# ML estimates for materials that may not exist (not calculations)

When glassy Zn-Sn-In-O (cation ratio Zn:Sn:In = 58:32:10) is calculated with ML-r2SCAN meta-GGA (remark: a learned potential made the glass), the ε$_{s}$ is 14.6.